Y2C3Sb (P-1) by ML-r2SCAN meta-GGA -> average linear thermal expansion coefficient at 300 K 8.8 ppm/°C
orthorhombic KNaC₂ (Pnma) by ML-r2SCAN meta-GGA -> average linear thermal expansion coefficient at 300 K 31.8 ppm/°C
Co2Ge (Pnma) by ML-r²SCAN, quasi-harmonic to first order -> mean linear thermal expansion coefficient at 300 K from r2SCAN 14.0 ppm/°C
orthorhombic Mg₂Ti₃O₈ (Amm2) by ML-r2SCAN meta-GGA -> average linear thermal expansion coefficient at 300 K 7.7 ppm/°C
orthorhombic K₂₀Na₃Cu₉O₁₆ (Cmmm) by ML-r²SCAN, quasi-harmonic to first order -> mean linear thermal expansion coefficient at 300 K from r2SCAN 22.9 ppm/°C
tetragonal YThCo₄B₄ (P4/mmm) by ML-r²SCAN, quasi-harmonic to first order -> mean linear thermal expansion coefficient at 300 K from r2SCAN 7.2 ppm/°C
cubic Mn₃AsC (Pm3̄m) by ML-r2SCAN meta-GGA -> average linear thermal expansion coefficient at 300 K 13.0 ppm/°C
cubic Nb₆BiSb (Pm3̄) by ML-r²SCAN, quasi-harmonic to first order -> mean linear thermal expansion coefficient at 300 K from r2SCAN 7.3 ppm/°C
SrGeN2 (Pna21) by ML-r²SCAN, quasi-harmonic to first order -> mean linear thermal expansion coefficient at 300 K from r2SCAN 6.9 ppm/°C
orthorhombic ScTi₂N₃ (Immm) by ML-r²SCAN, quasi-harmonic to first order -> mean linear thermal expansion coefficient at 300 K from r2SCAN 7.4 ppm/°C
cubic GdPd₃ (Pm3̄m) by ML-r2SCAN meta-GGA -> average linear thermal expansion coefficient at 300 K 12.4 ppm/°C
orthorhombic YVO₃ (Pnma) by ML-r²SCAN+U -> average linear thermal expansion coefficient at 300 K 7.8 ppm/°C